Estimates for ideal, clean interfaces

crystal  functional  remark  result
hexagonal NbN(10-11)/rhombohedral CaPdF6(11-20)  surrogate r2SCAN+rVV10  this method failed a lab check: work of separation  interface separation energy 4.64 J/m^2
cubic Au(110)/tetragonal GeO2(110)  surrogate r2SCAN+rVV10  this method failed a lab check: work of separation  interface separation energy 0.94 J/m^2
Pnma PtGe(011) on P-6m2 NbN(10-10)  surrogate r2SCAN+rVV10  -  interface separation energy 1.25 J/m^2
tetragonal Nb5Se4(100)/trigonal La2O2S(0001)  surrogate r2SCAN+rVV10  this method failed a lab check: work of separation  interface separation energy 0.5 J/m^2
tetragonal Ca3BN3(110)/monoclinic Al2Ge2O7(100)  surrogate r2SCAN+rVV10  -  interface separation energy 1.07 J/m^2
interface between Ti(0001) and Y-terminated YB2(11−21)  surrogate r2SCAN+rVV10  this method has passed no lab check, and failed one on pairs that react  work of interfacial separation per unit area 2.62 J/m^2
interface between Pt(001) and Ta-terminated TaB2(0001)  surrogate r2SCAN+rVV10  this method has passed no lab check, and failed one on pairs that react  work of interfacial separation per unit area 6.79 J/m^2
hexagonal TaB2(0001)/cubic PrCd(111)  surrogate r2SCAN+rVV10  -  interface separation energy 3.24 J/m^2
hexagonal Tc(0001)/cubic Cu15Si4(110)  surrogate r2SCAN+rVV10  -  interface separation energy 3.83 J/m^2
Fm-3m Co2MnGa(100) on C2/m Ni3Sn4(100)  surrogate r2SCAN+rVV10  -  interface separation energy 3.56 J/m^2
tetragonal LaOF(100)/cubic CdS(100)  surrogate r2SCAN+rVV10  -  interface separation energy 1.02 J/m^2
hexagonal TaSi2(0001)/cubic LaMg(111)  surrogate r2SCAN+rVV10  -  interface separation energy 2.54 J/m^2
cubic Sc3InN(100)/cubic Pt(110)  surrogate r2SCAN+rVV10  -  interface separation energy 4.83 J/m^2
cubic TaC(100)/orthorhombic Cu3Sn(001)  surrogate r2SCAN+rVV10  -  interface separation energy 1.62 J/m^2
cubic InTe(100)/hexagonal NbN(10-10)  surrogate r2SCAN+rVV10  -  interface separation energy 0.63 J/m^2
cubic BaNbO3(100)/tetragonal BiOCl(001)  surrogate r2SCAN+rVV10  this method failed a lab check: work of separation  interface separation energy 1.22 J/m^2
hexagonal YGa2(0001)/tetragonal InBi(102)  surrogate r2SCAN+rVV10  -  interface separation energy 1.77 J/m^2
P4/mmm MnPt(110) on P6/mmm TaB2(0001)  surrogate r2SCAN+rVV10  -  interface separation energy 4.68 J/m^2
cubic VRh3(110)/trigonal CaI2(0001)  surrogate r2SCAN+rVV10  this method failed a lab check: work of separation  interface separation energy 0.75 J/m^2
cubic PtSn2(110)/cubic BeSe(110)  surrogate r2SCAN+rVV10  this method failed a lab check: work of separation  interface separation energy 0.32 J/m^2
W(100) (Pm-3n)/cubic Mo3Ge(111)  surrogate r2SCAN+rVV10  -  interface separation energy 5.52 J/m^2
rhombohedral Sb(01-15)/cubic ZnTe(111)B  surrogate r2SCAN+rVV10  this method failed a lab check: work of separation  interface separation energy 0.4 J/m^2
rhombohedral PtTe(0001)/tetragonal Nb4N5(001)  surrogate r2SCAN+rVV10  -  interface separation energy 1.03 J/m^2
hexagonal Cr2AlC(10-10)/cubic GaAs(110)  surrogate r2SCAN+rVV10  this method failed a lab check: work of separation  interface separation energy 1.14 J/m^2